Calculated results with some random noise added

A nearest-neighbor pair of N substituting for O and C in place of one O atom in monoclinic HfO2 was studied in approximate HSE06 (remark: a level of C_O–N_O may be missing), where its thermodynamic +2/+1 level above the valence band equals 3.08 eV.
A F atom at an interstitial site beside In substituting for Si in diamond cubic Si was studied in approximate HSE06, where its stabilization energy of the pair in In_Si(-1) + F_i(+1) → In_Si–F_i(0) equals 1.14 eV.